# Learned estimates of DFT results for real and hypothetical materials (not first-principles results)

With ML-r2SCAN, we obtain for InLi2 in P-3m1 a bulk modulus B0 of 29.8 GPa.

With ML-r2SCAN+D4, we obtain for InSiC6 in P6/mmm a bulk modulus B0 of 97 GPa.